Estimates for ideal, clean interfaces

With estimated r2SCAN+rVV10, we obtain for platinum monogermanide (011) [Pnma] on germanium(111) [Fd-3m] (remark: this method failed a lab check: work of separation) a work of separation W_sep of 1.86 J/m^2.

Calculations on hafnium tritelluride (001) [P2_1/m] on aluminum arsenide (110) [F-43m] with estimated r2SCAN+rVV10 (remark: this method failed a lab check: work of separation) yield a work of separation W_sep of 0.42 J/m^2.

With estimated r2SCAN+rVV10, we obtain for Pm-3m VIr3(111) on P-3m1 BaMg2Bi2(0001) (remark: this method failed a lab check: work of separation) a work of separation W_sep of 2.26 J/m^2.

Calculations on molybdenum digermanide (001) [Pnma] on ZrCoBi(110) [F-43m] with estimated r2SCAN+rVV10 (remark: this method failed a lab check: work of separation) yield a work of separation W_sep of 2.76 J/m^2.

With estimated r2SCAN+rVV10, we obtain for niobium triselenide (10-1) [P2_1/m] on iron platinum (101) [P4/mmm] a work of separation W_sep of 1.05 J/m^2.

With estimated r2SCAN+rVV10, we obtain for Pd3Sn(100) [Pm-3m] on Hf3AlN(001) [Cmcm] a work of separation W_sep of 4.59 J/m^2.

Calculations on zirconium nitride (100) [Fm-3m] on pentamolybdenum trisilicide (100) [I4/mcm] with estimated r2SCAN+rVV10 yield a work of separation W_sep of 2.95 J/m^2.

With estimated r2SCAN+rVV10, we obtain for Pd3Te2(021) [Cmcm] on lutetium pyrosilicate (110) [C2/m] (remark: this method failed a lab check: work of separation) a work of separation W_sep of 0.65 J/m^2.

Calculations on trinickel silicide (110) [Pm-3m] on thallium(I) oxide (0001) [R-3m] with estimated r2SCAN+rVV10 (remark: this method failed a lab check: work of separation) yield a work of separation W_sep of 1.69 J/m^2.

Calculations on rhodium(110) [Fm-3m] on titanium(III) oxide (01-12) [R-3c] with estimated r2SCAN+rVV10 yield a work of separation W_sep of 3.16 J/m^2.

Calculations on TmIn3(110) [Pm-3m] on zinc antimonate (100) [P4_2/mnm] with estimated r2SCAN+rVV10 (remark: this method failed a lab check: work of separation) yield a work of separation W_sep of 2.93 J/m^2.

Calculations on thorium disulfide (011) [Pnma] on CuBSe2(110) [I-42d] with estimated r2SCAN+rVV10 yield a work of separation W_sep of 0.73 J/m^2.

With estimated r2SCAN+rVV10, we obtain for HoTl(100) [Pm-3m] on YNiSb(110) [F-43m] (remark: this method failed a lab check: work of separation) a work of separation W_sep of 2.32 J/m^2.

With estimated r2SCAN+rVV10, we obtain for R-3m PdCoO2(01-15) on Fm-3m PaAs(100) a work of separation W_sep of 3.44 J/m^2.

With estimated r2SCAN+rVV10, we obtain for 6H silicon carbide (10-10) on hafnium disulfide (0001) [P-3m1] a work of separation W_sep of 0.64 J/m^2.

Calculations on I4/m Ga2Te5(101) on Pnma LaFeO3(100) with estimated r2SCAN+rVV10 yield a work of separation W_sep of 0.93 J/m^2.

With estimated r2SCAN+rVV10, we obtain for titanium trialuminide (001) [I4/mmm] on YbHg(110) [Pm-3m] a work of separation W_sep of 2.32 J/m^2.

Calculations on tribarium silicate (110) [I4/mcm] on aluminum nitride (11-20) [P6_3mc] with estimated r2SCAN+rVV10 yield a work of separation W_sep of 2.09 J/m^2.

Calculations on strontium peroxide (001) [I4/mmm] on zinc thioaluminate (100) [Fd-3m] with estimated r2SCAN+rVV10 yield a work of separation W_sep of 0.33 J/m^2.

With estimated r2SCAN+rVV10, we obtain for I41/amd CaCrO4(100) on Fm-3m RbCl(110) a work of separation W_sep of 0.55 J/m^2.

With estimated r2SCAN+rVV10, we obtain for P-31m Ta2N(10-10) on Pm-3m ScPd3(100) a work of separation W_sep of 3.74 J/m^2.

With estimated r2SCAN+rVV10, we obtain for TmIn3(100) [Pm-3m] on hafnium diboride (10-11) [P6/mmm] a work of separation W_sep of 2.6 J/m^2.

With estimated r2SCAN+rVV10, we obtain for iridium oxide (100) [P4_2/mnm] on Co2FeAl(110) [Fm-3m] a work of separation W_sep of 3.42 J/m^2.

Calculations on Pmmn RuB2(001) on Fm-3m LiF(100) with estimated r2SCAN+rVV10 (remark: this method failed a lab check: work of separation) yield a work of separation W_sep of 0.97 J/m^2.

With estimated r2SCAN+rVV10, we obtain for tantalum(110) [Im-3m] on calcium monophosphide (10-10) [P-62m] (remark: this method failed a lab check: work of separation) a work of separation W_sep of 2.82 J/m^2.

With estimated r2SCAN+rVV10, we obtain for iridium(111) on a carbon(001) (diamond type) substrate (remark: this method failed its lab check) a work of separation W_sep of 3.72 J/m^2.

With estimated r2SCAN+rVV10, we obtain for lithium bromide (100) [Fm-3m] on gallium nitride (110) [F-43m] a work of separation W_sep of 0.49 J/m^2.

With estimated r2SCAN+rVV10, we obtain for gold(100) [Fm-3m] on Cs2HgO2(001) [I4/mmm] (remark: this method failed a lab check: work of separation) a work of separation W_sep of 0.43 J/m^2.

With estimated r2SCAN+rVV10, we obtain for magnesium(0001) on an anti-anatase-type dimolybdenum nitride (101) substrate (remark: this method has passed no lab check, and failed one on pairs that react) a work of separation W_sep of 2.52 J/m^2.

Calculations on lead telluride (110) [Fm-3m] on Li2AgSb(110) [F-43m] with estimated r2SCAN+rVV10 yield a work of separation W_sep of 0.98 J/m^2.

Calculations on LuIr2(100) [Fd-3m] on titanium trialuminide (001) [I4/mmm] with estimated r2SCAN+rVV10 yield a work of separation W_sep of 4.67 J/m^2.

With estimated r2SCAN+rVV10, we obtain for F-43m ZnTe(111)B on R-3m RbPrSe2(0001) a work of separation W_sep of 0.41 J/m^2.